# Output of a DFT surrogate for possibly hypothetical materials (not calculations)

ML-r2SCAN meta-GGA gives Zr3GeCN in P-3m1 a plasma frequency ω_p of 3.77 eV.